These calculated values have been blurred a little, so none is exact

Within approximate HSE06, aluminum on a lattice site next to gold on a lattice site in elemental silicon (Si) is found to have a complex binding energy (energy cost of separating the pair) for EF at midgap of 0.51 eV.
Within approximate HSE06, a boron atom occupying a silicon lattice site next to sodium at an interstitial site in alpha-quartz silicon dioxide in No. 154 (remark: the host may rearrange around B_Si–Na_i(-2); some electrons of B_Si–Na_i(-2) may be the host's own; the host may rearrange around Na_i(-1)) is found to have a complex binding energy (energy cost of separating the pair) for EF at the CBM of -0.26 eV.
A magnesium atom occupying a silicon lattice site next to a nitrogen atom occupying a carbon lattice site in 4H-carborundum in No. 186 was studied in approximate HSE06, where its complex binding energy (energy cost of separating the pair) for EF at the VBM equals 0.86 eV.
Within approximate HSE06, a magnesium atom occupying a hafnium lattice site next to an oxygen vacancy in ordered Hf0.5Zr0.5O2 in No. 7 (modeled as an ordered alloy) is found to have a complex binding energy (energy cost of separating the pair) for Mg_Hf²⁻ + V_O⁺ -> (Mg_Hf-V_O)⁻ of 0.64 eV.
Within approximate HSE06, an aluminum atom occupying a silicon lattice site next to oxygen at an interstitial site in β-trisilicon tetranitride in No. 176 (remark: the host may rearrange around Al_Si–O_i(-3); the host may rearrange around O_i(-2)) is found to have a complex binding energy (energy cost of separating the pair) for Al_Si⁻ + O_i²⁻ -> (Al_Si-O_i)³⁻ of -0.57 eV.
Ti on Mg's site next to a vacancy of O in MgO in Fm-3m was studied in approximate HSE06, where its (+/0) thermodynamic transition level above the valence band edge equals 4.64 eV.
Within approximate r2SCAN, interstitial phosphorus diffusion in monoclinic hafnium dioxide (q=+5) is found to have a migration energy barrier Em parallel to the (1 0 0) plane of 2.56 eV.
A tungsten atom occupying an indium lattice site next to a native oxygen interstitial in cubic indium sesquioxide was studied in approximate HSE06, where its complex binding energy (energy cost of separating the pair) for W_In³⁺ + O_i⁰ -> (W_In-O_i)³⁺ equals 0.62 eV.
Within approximate HSE06, a carbon atom occupying an aluminum lattice site next to a silicon atom occupying an aluminum lattice site in α-aluminium oxide (remark: C_Al–Si_Al(-2) has rearranged away from the named sites; the host may rearrange around C_Al–Si_Al(-2); C_Al–Si_Al(-3) has rearranged away from the named sites; the host may rearrange around C_Al–Si_Al(-3)) is found to have a (2-/3-) thermodynamic transition level below the conduction band edge of 2.47 eV.